Estimates, from a fitted model

Using Cl3P2Pr5S9? Its ML-estimated band gap is 2.5 electron-volts. Using HgNaSe3Y [Cmcm, no. 63]? Its ML-estimated band gap is 2.3 electron-volts. Using GaSb0.45As0.55? Its ML-estimated band gap is 0.77 electron-volts. Using Mg2P1.88Nb0.12O7? Its ML-estimated band gap is 4.3 electron-volts.